# Approximate values from a learned model for materials that may not exist

Q: What does ML-r2SCAN meta-GGA give for the Sr-Ti-Zn compound SrTi2Zn (R-3m)?
A: The shear modulus is 24 GPa.